Estimated by a model fitted to DFT

## CuAu<sub>3</sub>(111) grown on SrZnO<sub>2</sub>(100)
ML-r²SCAN+rVV10 results
remark: this method failed a lab check: work of separation
work of separation: 0.8 J/m²

## In(101)/BeAl<sub>2</sub>O<sub>4</sub>(100) interface
ML-r²SCAN+rVV10 results
remark: this method failed a lab check: a work of adhesion's change between two substrates
work of separation: 1.1 J/m²

## PrH<sub>2</sub>(111) grown on IrO<sub>2</sub>(101)
ML-r²SCAN+rVV10 results
work of separation: 3.8 J/m²

## NbGa<sub>3</sub>(001) grown on AuZn(110)
ML-r²SCAN+rVV10 results
work of separation: 2.4 J/m²

## LaGa<sub>2</sub>(10-12) grown on BeO<sub>2</sub>H<sub>2</sub>(011)
ML-r²SCAN+rVV10 results
remark: this method failed a lab check: work of separation
work of separation: 0.9 J/m²

## LaZn<sub>5</sub>(10-10) grown on Sb<sub>2</sub>Te<sub>3</sub>(0001)
ML-r²SCAN+rVV10 results
remark: this method failed a lab check: work of separation
work of separation: 1.3 J/m²

## I4/mmm NbGa3(112) on I-42d CuAlS2(110)
ML-r²SCAN+rVV10 results
remark: this method failed a lab check: work of separation
work of separation: 1.2 J/m²

## Pm-3m PrCd(111) on Fm-3m SrTe(100)
ML-r²SCAN+rVV10 results
remark: this method failed a lab check: work of separation
work of separation: 0.8 J/m²